| crystal | symmetry | method | result |
|---|---|---|---|
| triclinic LiCa72Ge23 | P1 | ML-DFT-r2SCAN | formation energy -0.44 eV per atom |
| LaMg3CoAs4 | Pm | ML-r²SCAN+rVV10 | estimated band gap 0.00 eV |